Estimates for ideal, clean interfaces

P63/mmc Ru(0001) on Fd-3m YPt2(110) by ML-predicted r²SCAN+rVV10 -> work of separation 3.68 J/m2
RuO₂(110) [P4₂/mnm]/TaB(010) [Cmcm] stack by ML-predicted r²SCAN+rVV10 -> work of separation 5.29 J/m2
P63/mmc Nb4AlC3(0001) on Pnma YScO3(100) by ML-predicted r²SCAN+rVV10 (remark: this method failed a lab check: work of separation) -> work of separation 2.13 J/m2
TiRu(100) [Pm-3m]/TiAl(001) [P4/mmm] stack by ML-predicted r²SCAN+rVV10 -> work of separation 5.22 J/m2
BaNiF₆(10-10) [R-3m]/Pr₂O₂S(0001) [P-3m1] stack by ML-predicted r²SCAN+rVV10 -> work of separation 1.52 J/m2
CuPd(110) coating on LiCl(110) (rock salt structure) by ML-predicted r²SCAN+rVV10 (remark: this method failed a lab check: a work of adhesion's change between two substrates) -> work of separation 0.67 J/m2
Nb₂Se₃(10-1) [P2₁/m]/RbTmS₂(0001) [R-3m] stack by ML-predicted r²SCAN+rVV10 (remark: this method failed a lab check: work of separation) -> work of separation 0.27 J/m2
Fm-3m Co2MnSi(111) on I4/mcm Ta5Si3(110) by ML-predicted r²SCAN+rVV10 -> work of separation 4.76 J/m2
RuAl(111) [Pm-3m]/TiN(100) [Fm-3m] stack by ML-predicted r²SCAN+rVV10 -> work of separation 2.92 J/m2
CsPbF₃(110) [Pm-3m]/Sr₂Nb₂O₇(010) [Cmc2₁] stack by ML-predicted r²SCAN+rVV10 -> work of separation 0.59 J/m2
ThOSe(001) [P4/nmm]/NaHoS₂(10-14) [R-3m] stack by ML-predicted r²SCAN+rVV10 -> work of separation 0.62 J/m2
Cu₃Ge(100) [Pmmn]/Pt₂B(10-10) [P6₃/mmc] stack by ML-predicted r²SCAN+rVV10 -> work of separation 2.58 J/m2
Fm-3m La(100) on P43212 ZnP2(001) by ML-predicted r²SCAN+rVV10 (remark: this method failed a lab check: work of separation) -> work of separation 1.97 J/m2
TiTe₂(0001) [P-3m1]/K₃Sb(0001) [P6₃/mmc] stack by ML-predicted r²SCAN+rVV10 (remark: this method failed a lab check: work of separation) -> work of separation 0.53 J/m2
ZrRu(100) [Pm-3m]/Ru(0001) [P6₃/mmc] stack by ML-predicted r²SCAN+rVV10 -> work of separation 4.66 J/m2
HfSe₂(0001) [P-3m1]/ScPO₄(100) [I4₁/amd] stack by ML-predicted r²SCAN+rVV10 -> work of separation 0.23 J/m2
ZnS(110) [F-43m]/Si₃N₄(10-10) [P31c] stack by ML-predicted r²SCAN+rVV10 -> work of separation 1.51 J/m2
PtS(100) [P4₂/mmc]/Rb₂PtCl₆(111) [Fm-3m] stack by ML-predicted r²SCAN+rVV10 -> work of separation 0.75 J/m2
Y₂BiO₂(001) [I4/mmm]/Cu(111) [Fm-3m] stack by ML-predicted r²SCAN+rVV10 -> work of separation 2.85 J/m2
P4/nmm ZrSiS(001) on Fm-3m NdSe(100) by ML-predicted r²SCAN+rVV10 -> work of separation 1.05 J/m2
Pm-3n V3Sb(110) on I41md NbP(103) by ML-predicted r²SCAN+rVV10 -> work of separation 4.64 J/m2
MoGe₂(001) [Pnma]/IrGe₄(0001) [P3₁21] stack by ML-predicted r²SCAN+rVV10 -> work of separation 2.96 J/m2
Tl(10-10) [P6₃/mmc]/K₂PtCl₄(100) [P4/mmm] stack by ML-predicted r²SCAN+rVV10 (remark: this method failed a lab check: work of separation) -> work of separation 0.25 J/m2
Co₂MnSn(100) [Fm-3m]/ScPt(110) [Pm-3m] stack by ML-predicted r²SCAN+rVV10 -> work of separation 3.56 J/m2